Surrogate-model predictions

According to surrogate HSE06, B occupying one C site immediately neighbouring Pt substituting for C in 3C-SiC (F-43m) has a binding energy (positive if they attract) (B_C(-1) + Pt_C(+1) → B_C–Pt_C(0)) of 0.96 eV.